{"formula": "GeAsSe", "sg": "Pnna", "case": "point defect Br_Se", "xc": "ML-r2SCAN+rVV10 with HSE06 band edges", "remark": "further charges may be stable", "(+1/0) level relative to the valence band maximum [eV]": 1.5}
{"formula": "Mg2Mo3O8", "sg": "P6_3mc", "case": "point defect H_i", "xc": "ML-hybrid DFT (HSE06)", "remark": "further charges may be stable", "(+1/0) level relative to the valence band maximum [eV]": 1.7}
{"formula": "double perovskite Sr2MgWO6", "sg": "I4/m", "case": "point defect Tc_Mg", "xc": "ML-r2SCAN with HSE06 band edges", "remark": "further charges may be stable", "(+1/0) level relative to the valence band maximum [eV]": 3.7}
{"formula": "V2O5", "sg": "P2_1/m", "case": "point defect Fe_V", "xc": "ML-r2SCAN+rVV10 with HSE06 band edges", "remark": "further charges may be stable", "(+1/0) level relative to the valence band maximum [eV]": 0.9}
{"formula": "α-Ca2SiO4", "sg": "P-3m1", "case": "point defect Si_Ca", "xc": "ML-hybrid DFT (HSE06)", "remark": "further charges may be stable", "(+1/0) level relative to the valence band maximum [eV]": 4.1}
{"formula": "MgCdO2", "sg": "Cm", "case": "point defect F_O", "xc": "ML-r2SCAN with HSE06 band edges", "remark": "further charges may be stable", "(+1/0) level relative to the valence band maximum [eV]": 2.3}
{"formula": "Sr2(NO3)(OH)3", "sg": "P-62m", "case": "point defect Ba_Sr", "xc": "ML-hybrid DFT (HSE06)", "remark": "further charges may be stable", "(+1/0) level relative to the valence band maximum [eV]": 0.8}
{"formula": "Rb7O2Br3", "sg": "I4/mmm", "case": "point defect V_O", "xc": "ML-hybrid DFT (HSE06)", "remark": "further charges may be stable", "(+1/0) level relative to the valence band maximum [eV]": 1.8}
{"formula": "In2Ti2O7", "sg": "C2/m", "case": "Al on Ti's site", "xc": "ML-r2SCAN with HSE06 band edges", "remark": "further charges may be stable", "(+1/0) level relative to the valence band maximum [eV]": 1.0}
{"formula": "La2SiO5", "sg": "C2/c", "case": "point defect N_O", "xc": "ML-r2SCAN with HSE06 band edges", "remark": "further charges may be stable", "(+1/0) level relative to the valence band maximum [eV]": 1.3}
{"formula": "Th2Se5", "sg": "Pbcn", "case": "point defect V_Se", "xc": "ML-r2SCAN with HSE06 band edges", "remark": "further charges may be stable", "(+1/0) level relative to the valence band maximum [eV]": 0.3}
{"formula": "BaO", "sg": "Fm-3m", "case": "point defect La_Ba", "xc": "ML-hybrid DFT (HSE06)", "remark": "further charges may be stable", "(+1/0) level relative to the valence band maximum [eV]": 3.4}
{"formula": "BeGeAsSb", "sg": "I212121", "case": "V on Be's site", "xc": "ML-r2SCAN with HSE06 band edges", "remark": "further charges may be stable", "(+1/0) level relative to the valence band maximum [eV]": 0.4}
{"formula": "Cd2GaO2As", "sg": "Cmc2_1", "case": "point defect Br_O", "xc": "ML-hybrid DFT (HSE06)", "remark": "further charges may be stable", "(+1/0) level relative to the valence band maximum [eV]": 0.7}
{"formula": "Zn5Se4S", "sg": "Imm2", "case": "point defect Se_i", "xc": "ML-r2SCAN+rVV10 with HSE06 band edges", "remark": "further charges may be stable", "(+1/0) level relative to the valence band maximum [eV]": 0.4}
{"formula": "PdS", "sg": "P4_2/m", "case": "point defect P_S", "xc": "ML-hybrid DFT (HSE06)", "remark": "further charges may be stable", "(+1/0) level relative to the valence band maximum [eV]": 0.5}